Estimates for ideal, clean interfaces

Sc$_{3}$InN(100) grown on SmSF(001) | ML-r²SCAN+rVV10 (remark: this method failed a lab check: work of separation) | ideal work of separation (W$_{sep}$) 1.9 J/m2
Fe$_{4}$N(111) grown on Ru(10-10) | ML-r²SCAN+rVV10 | ideal work of separation (W$_{sep}$) 5.2 J/m2
ZnSe(110) grown on HgCdO$_{2}$(11-1) | ML-r²SCAN+rVV10 | ideal work of separation (W$_{sep}$) 0.6 J/m2
HfB$_{12}$(100) grown on ZrSiSe(001) | ML-r²SCAN+rVV10 | ideal work of separation (W$_{sep}$) 1 J/m2